# ML estimates

[ML-r2SCAN+rVV10] TiO2 (001) (brookite type)/Cu (111) interface: spacing = 1.9 Å
[ML-r2SCAN+rVV10] La(111) on Ta-ended TaN(0001) (ε-TaN structure): spacing = 2.4 Å
[ML-r2SCAN+rVV10] tungsten carbide-type MoC (10−10)/Ta (110) interface: spacing = 1.6 Å
[ML-r2SCAN+rVV10] rock salt-type NbN (001)/RuAl (110) interface: spacing = 2.1 Å
[ML-r2SCAN+rVV10] BN (110) (zinc blende type)/Sb (0001) interface: spacing = 3.0 Å
[ML-r2SCAN+rVV10] orthorhombic perovskite-type LaScO3 (010)/K (110) interface: spacing = 1.4 Å
[ML-r2SCAN+rVV10] ZrO2 (111) (baddeleyite type)/Pt3Sn (111) interface: spacing = 2.0 Å
[ML-r2SCAN+rVV10] tugarinovite-type MoO2 (010)/Ni (001) interface: spacing = 1.4 Å
[ML-r2SCAN+rVV10] fluorite-type NiSi2 (110)/Re (0001) interface: spacing = 2.0 Å
[ML-r2SCAN+rVV10] ZrO2-terminated cubic perovskite-type BaZrO3 (001)/Sc (0001) interface: spacing = 1.6 Å
[ML-r2SCAN+rVV10] rock salt-type KCl (001)/V (110) interface: spacing = 2.5 Å
[ML-r2SCAN+rVV10] delafossite-type PdCoO2 (01−12)/CuAu (101) interface: spacing = 1.9 Å
[ML-r2SCAN+rVV10] Sr-terminated orthorhombic perovskite-type SrHfO3 (010)/Zn (0001) interface: spacing = 2.7 Å
[ML-r2SCAN+rVV10] TiO2 (100) (rutile type)/NiAl (110) interface: spacing = 1.7 Å
[ML-r2SCAN+rVV10] fluorite-type CoSi2 (111)/Cd (0001) interface: spacing = 2.3 Å
[ML-r2SCAN+rVV10] matlockite-type BiOCl (001)/Tl (0001) interface: spacing = 3.1 Å
[ML-r2SCAN+rVV10] K-terminated cubic perovskite-type KMgF3 (001)/Sb (0001) interface: spacing = 3.6 Å
[ML-r2SCAN+rVV10] La-terminated X1 oxyorthosilicate-type La2SiO5 (010)/Nb (110) interface: spacing = 1.8 Å
[ML-r2SCAN+rVV10] thortveitite-type Sc2Si2O7 (111)/CoAl (110) interface: spacing = 1.7 Å
[ML-r2SCAN+rVV10] ZrO2 (−111) (baddeleyite type)/Al3Sc (111) interface: spacing = 1.5 Å
[ML-r2SCAN+rVV10] wolframite-type ZnWO4 (010)/Rh (111) interface: spacing = 2.1 Å
[ML-r2SCAN+rVV10] Ca-terminated orthorhombic perovskite-type CaTiO3 (010)/Re (0001) interface: spacing = 2.4 Å
[ML-r2SCAN+rVV10] Cd(0001) on Ta-ended TaN(0001) (tungsten carbide structure): spacing = 2.5 Å
[ML-r2SCAN+rVV10] rock salt-type NbN (001)/Ag (111) interface: spacing = 2.6 Å
[ML-r2SCAN+rVV10] CuPd(110) on ZrN(001) (rock salt structure): spacing = 2.4 Å
[ML-r2SCAN+rVV10] B-terminated aluminium diboride-type MgB2 (0001)/Co (0001) interface: spacing = 1.7 Å
[ML-r2SCAN+rVV10] Zn(0001) on Nb2C(01−11) (anti-CdI2 structure): spacing = 2.1 Å
[ML-r2SCAN+rVV10] rock salt-type NaF (001)/Re (0001) interface: spacing = 2.7 Å
[ML-r2SCAN+rVV10] La(111) on Pt2Si(112) (ThH2 structure): spacing = 2.1 Å
[ML-r2SCAN+rVV10] Ca(111) on Mo-ended Mo3Si(001) (A15 structure): spacing = 2.1 Å
[ML-r2SCAN+rVV10] trigonal boria-type B2O3 (01−11)/W (110) interface: spacing = 2.1 Å
[ML-r2SCAN+rVV10] rock salt-type ZrC (110)/Rh (111) interface: spacing = 1.7 Å